# Approximate values from a learned model for possibly hypothetical materials (not calculations)

We ran ML-DFT (r2SCAN) on amorphous SiO2/HfO2 with a mixed-oxide dipole layer (50% La, 50% Tl, 3.6×10¹⁴ cations/cm²) (remark: a learned potential made the glass; this method failed a lab check; the HfO2 is largely crystalline) and found that its threshold voltage shift is -0.916 V.
When RbCs2InBr4 in P2/m is calculated with ML-hybrid DFT (HSE06), the predicted VBM–CBM gap is 3.94 eV.
When DyLuIrAu in F-43m is calculated with ML-DFT (r2SCAN) (remark: 4f levels left out), the predicted VBM–CBM gap is 0.00 eV.
We ran ML-DFT (r2SCAN) on (In2O3)0.76(Nb2O5)0.24 glass (remark: a learned potential made the glass) and found that its static relative permittivity εr is 19.1.
We ran ML-DFT (r2SCAN) on Y20MgSi4Ir7 in I4/mcm and found that its unscreened plasma frequency is 1.49 eV.
We ran ML-DFT-PBEsol on the TiWCo(105) surface in I4mm and found that its surface energy σ is 2.77 J/m^2.
We ran ML-r2SCAN+rVV10 on a cubic Ca (111)/orthorhombic GeSe (100) junction (remark: this method failed a lab check) and found that its interface separation energy is 1.74 J/m^2.
We ran ML-DFT (r2SCAN) on Mo in dilute solid solution in La (lanthanum metal) in P6_3/mmc and found that its impurity solution energy relative to its pure element is 1.47 eV.
When sulfur in iridium at 800 K is calculated with ML-DFT (r2SCAN), the Gibbs energy of GB segregation is -1.82 eV.
We ran ML-r2SCAN with HSE06 band edges on a Li dopant on a Ca site in α-calcium difluoride (defect formation energy minimized over growth conditions) (remark: further charges may be stable) and found that its midgap formation energy is -1.05 eV.
When Ba2CoMoO6 in Fm-3m is calculated with ML-r2SCAN+U, the bulk elastic modulus is 140 GPa.
When LaSi3H4N3O9 in P2_1 is calculated with ML-r2SCAN+rVV10, the rigidity modulus is 27.1 GPa.
When the Bi3ZnO(101) surface in Imma is calculated with ML-DFT (r2SCAN), the surface energy σ is 0.20 J/m^2.
When a Mg dopant on a Ca site in CaHf2O2N2 in R-3m (defect formation energy minimized over growth conditions) is calculated with ML-r2SCAN with HSE06 band edges (remark: further charges may be stable), the midgap formation energy is 0.82 eV.
When Ge24As41Se35 glass (at.%) is calculated with ML-r2SCAN+rVV10 (remark: a learned potential made the glass), the ρ is 4.60 g/cm³.
When Fm-3m Pt(100) on P-1 CaGe2O5(010) is calculated with ML-r2SCAN+rVV10 (remark: this method failed a lab check), the interface separation energy is 1.13 J/m^2.